Machine-learning estimates, not calculations

Task: estimate the estimated HSE06 hybrid DFT result for a defect pair of an Al-site vacancy and Sr substituting for Al (V_Al–Sr_Al) in α-Al2O3 (R-3c) (remark: shallow levels aren't counted).
Answer: charge-state transition level (2-/3-) referenced to the VBM 2.63 eV

Task: estimate the surrogate HSE06 hybrid DFT result for a defect pair of a Ga-on-N antisite defect and F substituting for N (Ga_N–F_N) in alpha-GaN (remark: shallow levels aren't counted).
Answer: charge-state transition level (+/0) referenced to the VBM 2.11 eV

Q: What does ML-predicted HSE06 hybrid DFT give for a defect pair of an O-site vacancy and Sn substituting for Mg (V_O–Sn_Mg) in rock salt MgO (remark: shallow levels aren't counted)?
A: The charge-state transition level (4+/3+) referenced to the VBM is 1.34 eV.

Q: What does ML-estimated HSE06 hybrid DFT give for Re on Hf's site next to interstitial Hf in monoclinic HfO2 (P21/c) (remark: shallow levels aren't counted)?
A: The charge-state transition level (+/0) referenced to the VBM is 4.43 eV.